ML-r²SCAN predicts that SrBe2As2 (space group I4/mmm) has a predicted E_gap of 0.7 eV.